Estimates from a network trained on simulations for known or invented materials (not calculations).

With ML-DFT-HSE06, we obtain for orthorhombic BaScCuTe$_2$Se [Cmcm] an electronic contribution to the dielectric constant of 8.2. With ML-r2SCANh, we obtain for orthorhombic Sn$_{16}$O$_{31}$S [Fmm2] an electronic contribution to the dielectric constant of 4.11. Calculations on orthorhombic AuAlWO$_6$ (gold aluminum tungsten oxide) [Pbcm] with ML-DFT-r2SCAN yield an electronic dielectric permittivity ε$_{el}$ (r2SCAN meta-GGA) of 5.23. Calculations on triclinic AgScCr$_2$O$_8$ (silver scandium chromium oxide) [P-1] with ML-DFT-r2SCAN yield an electronic contribution to the dielectric constant of 5.18. With ML-DFT-r2SCAN, we obtain for monoclinic BaSrPrNbO$_6$ [P2$_1$] an electronic dielectric permittivity ε$_{el}$ (r2SCAN meta-GGA) of 4.36. Calculations on tetragonal Cs$_2$RbMnF$_6$ (cesium rubidium manganese fluoride) [I4/mmm] with ML-DFT-HSE06 yield an electronic contribution to the dielectric constant of 2.22. Calculations on tetragonal SnTiO$_4$ (tin titanium oxide) [I4$_1$md] with ML-PBE0 yield an electronic contribution to the dielectric constant of 4.80. Calculations on tetragonal InAl$_2$BiSb$_2$ (indium aluminum bismuth antimonide) [P-4m2] with ML-DFT-r2SCAN yield an electronic dielectric permittivity ε$_{el}$ (r2SCAN meta-GGA) of 13.1. Calculations on trigonal BaMg$_2$P$_2$ (barium magnesium phosphide) [P-3m1] with ML-DFT-r2SCAN yield an electronic contribution to the dielectric constant of 7.26. Calculations on triclinic LaCuMnO$_4$(O$_2$) [P1] with ML-DFT-HSE06 yield an electronic contribution to the dielectric constant of 5.21. With ML-DFT-HSE06, we obtain for monoclinic K$_4$Pr$_2$Se$_2$S$_5$ [P2] an electronic contribution to the dielectric constant of 4.58. With ML-DFT-HSE06, we obtain for monoclinic HfGa$_2$B$_6$Ru$_3$Se$_{22}$ [Pc] an electronic contribution to the dielectric constant of 8.4. With ML-r2SCAN+U and HSE06, we obtain for orthorhombic ordered Mg$_{0.25}$Zn$_{0.25}$Cd$_{0.5}$O [Pmn2$_1$] an electronic contribution to the dielectric constant of 3.82. Calculations on rhombohedral CaGe(BO$_3$)$_2$ [R-3] with ML-DFT-HSE06 yield an electronic contribution to the dielectric constant of 2.99. With ML-DFT-HSE06, we obtain for SrY2Se4 [Pnma] an electronic contribution to the dielectric constant of 5.96. Calculations on rhombohedral CuTiF$_6$ (copper titanium fluoride) [R-3] with ML-DFT-HSE06 yield an electronic contribution to the dielectric constant of 2.48.